Predictions of a model fitted to DFT for possibly hypothetical materials

When SbO(AsO4) [C2/c] is calculated with ML-r2SCAN, the effective hole mass is 4.9 m0.
We ran ML-r2SCAN+rVV10 on Cs16Li8Y7ScCl48 [R-3m] and found that its effective hole mass is 5.9 m0.
When Ag2CdGeTeS3 [P-1] is calculated with ML-r2SCAN, the effective hole mass is 0.89 m0.
We ran ML-r2SCAN+U on GdV2Cr3Co2Ni2O14 [P-1] and found that its effective hole mass is 7.9 m0.
When Na3Ag2PuCl9 [C2/m] is calculated with ML-r2SCAN+rVV10, the effective hole mass is 2.53 m0.
When CdIn6Ga3Fe2Br12 [P2/m] is calculated with ML-r2SCAN+rVV10, the effective hole mass is 0.98 m0.
We ran ML-r2SCAN on Ca3Sc4O9 [R3] and found that its effective hole mass is 4.0 m0.
When SiSn2Ge2Au3SN3 [Pbca] is calculated with ML-r2SCAN, the effective hole mass is 0.51 m0.